{"compound": "CaMg2In9", "space_group": "P6/mmm", "method": "ML-r2SCAN", "intensity reflection coefficient at 550 nm [%]": 85.9}
{"compound": "Ga2FeC2", "space_group": "I4/mmm, no. 139", "method": "ML-r2SCAN", "intensity reflection coefficient at 550 nm [%]": 42.7}
{"compound": "Pd2CuZn6", "space_group": "C2/m, no. 12", "method": "ML-r2SCAN", "intensity reflection coefficient at 550 nm [%]": 61.9}
{"compound": "Ca2Cu3AgSn4", "space_group": "P-4m2, no. 115", "method": "ML-r2SCAN", "intensity reflection coefficient at 550 nm [%]": 45.0}